Surrogate-model predictions

Na(111) (Im-3m)/GeSe(100) (Pnma) junction by ML-estimated r2SCAN+rVV10 (remark: this method failed a lab check: work of separation) → work of separation (WoS) 0.7 J/m2
Pm-3m CoAl(100) on I4/mmm CaO2(001) by ML-estimated r2SCAN+rVV10 (remark: this method failed a lab check: work of separation) → work of separation (WoS) 6.6 J/m2
CuZn(110) on a ReB2(11−20) (rhenium diboride type) substrate by ML-estimated r2SCAN+rVV10 (remark: this method has passed no lab check, and failed one on pairs that react) → interfacial cleavage energy 3.7 J/m2
Cmc21 Sr2Nb2O7(010) on Pnma LaLuO3(001) by ML-estimated r2SCAN+rVV10 → work of separation (WoS) 1.4 J/m2